A fitted model's guesses for real and hypothetical materials (not first-principles results)

When TlCu3S2 (space group Pbcn) (at 300 K) is calculated with ML-r2SCAN+rVV10, the isotopically pure lattice thermal conductivity is 0.58 W/(m K).